Properties predicted by machine learning for known or invented materials (not simulated directly):

At the ML model of a learned potential level, a-Y$_{20.4}$Si$_{7.4}$Al$_{5.9}$Ta$_{3.3}$O$_{62.8}$ shows a volumetric mass density of 4.72 g/cm3.
According to ML-r2SCAN+rVV10, amorphous antimony-selenium-sulfur (33 at.% Sb, 62 at.% Se and 5 at.% S) (remark: a learned potential made the glass) has a formation energy relative to the pure elements of -0.13 eV atom⁻¹.
According to ML-HSE, Ca$_2$La$_6$ZrO$_{13}$ (No. 1) has a clamped-ion dielectric permittivity ε(∞) of 3.79.
At the ML-r2SCAN+rVV10 level, Zn(0001) on an OsB$_2$(210) substrate (remark: this method failed a lab check) shows a separation work of 2.02 J m⁻².
According to ML-r2SCAN+rVV10, GaAgRu4 (Fm-3m) has a K$_0$ of 234 GPa.
According to ML-r²SCAN, a (100)-oriented surface of GaAu$_2$Ge$_2$Si$_3$Bi$_6$ (No. 121) has a vacuum work function of 4.29 eV.
At the ML model of a dielectric-dependent hybrid with spin–orbit coupling level, the NaSb$_{0.75}$Ta$_{0.25}$O$_3$/PbTiO$_3$ heterojunction, strained to NaTaO$_3$ (001) (remark: this method failed a lab check) shows a valence-band offset (first layer minus the second layer) of -2.03 eV.
At the ML-r2SCAN+U level, a neutral O vacancy in FeIn2TeO8 (I4) (O-rich) shows a ΔE$_f$ of 1.00 eV.
At the ML-r2SCAN+rVV10 level, amorphous indium-gallium-selenium (13 at.% In, 11 at.% Ga and 76 at.% Se) (remark: a learned potential made the glass) shows a volumetric mass density of 4.81 g/cm3.
According to ML-r2SCAN+rVV10 with HSE06 band edges, 1L-ZrS$_3$ supported on As(01-12) (remark: this method failed a lab check) has an n-type SBH of 0.16 eV.
According to ML-r2SCAN with HSE06 band edges, a W/GaN(0001) stack (remark: this method failed a lab check) has an n-type SBH of 0.72 eV.
At the ML-r2SCAN+U and HSE06 level, SrLa$_2$MoSeO$_8$ (No. 14) shows an ε(0) of 18.1.
At the ML-r²SCAN level, Ni24Mo24C7N (Cmmm) shows a shear modulus of 125 GPa.
At the ML-r2SCAN+U level, NiZnF$_4$ (No. 220) shows a shear modulus of 29.0 GPa.
According to ML-r²SCAN, a LaS/InAlAs$_2$(001) stack has an interface energy per unit area of 0.34 J m⁻².
According to ML-r2SCAN with HSE06 band edges, an interstitial hydrogen atom in bismuth fluoride (No. 176) (under the most favorable growth conditions for the defect) (remark: further charges may be stable) has a defect formation energy with E$_F$ halfway between the VBM and CBM of 0.77 eV.
According to ML-r²SCAN, V4Si3GeMo2 (P4/mbm) has a shear modulus of 120 GPa.
At the ML-RPBE level, a (103)-oriented surface of TmTcFe$_2$ (No. 62) shows a DFT-RPBE adsorption energy E$_{ads}$ of O of -2.13 eV.
According to ML-r²SCAN, AgCuHfSeS$_2$ (No. 63) has a predicted band gap of 0.73 eV.
According to ML-r²SCAN, Sr$_2$EuGdO$_6$ (No. 3) has a clamped-ion dielectric permittivity ε(∞) of 4.43.
According to ML-r2SCAN+rVV10, a neutral germanium-site vacancy in Sr$_3$GeO (No. 62) (germanium-rich environment) has a ΔE$_f$ of 3.56 eV.
According to ML-r2SCAN+rVV10, amorphous Al33In24Zn23C20 oxide (remark: a learned potential made the glass) has a formation energy relative to the pure elements of -2.32 eV atom⁻¹.
According to ML-r²SCAN, Tb11Sc5O24 (Pmn21) has a clamped-ion dielectric permittivity ε(∞) of 4.04.
According to ML-r2SCAN+U, FeCrO(PO4) (C2/c) (at 300 K) has a lattice thermal conductivity without isotope scattering of 8.0 W m-1 K-1.